Machine-learning estimates, not calculations

Sr occupying one Sc site with In substituting for Sc as its nearest neighbour in bixbyite Sc2O3 was studied in ML-predicted HSE06, where its neutral-state association energy equals 0.19 eV.
Substitutional Nb on the Al sublattice paired with a Li interstitial in alpha-Al2O3 (space group R-3c) was studied in ML-predicted HSE06, where its stabilization energy of the pair in Nb_Al(+1) + Li_i(+1) → Nb_Al–Li_i(+2) equals -0.3 eV.
A Mg atom occupying a Zr site paired with a Se atom occupying an O site in ZrSiO4 (space group I41/amd) was studied in ML-HSE06, where its energy released by the reaction Mg_Zr(-2) + Se_O(+2) → Mg_Zr–Se_O(0) equals 2.39 eV.
The Mg_Zn-Mg_Zn pair in zinc-blende ZnSe (space group F-43m) was studied in ML-predicted HSE06, where its binding energy when E_F lies at the conduction band's bottom equals 0.06 eV.